Surrogate-model predictions for materials that may not exist

| Crystal | Functional | Remark | Schottky barrier to the conduction band [eV] |
|---|---|---|---|
| ScGa2 on AlAs(001) | ML-r²SCAN with HSE06 band edges | this method failed a lab check | 0.59 |
| orthorhombic YGe₃ (001) contact to chalcopyrite AgGaTe₂ (110) | ML-r²SCAN+rVV10 with HSE06 band edges | this method failed a lab check | 0.47 |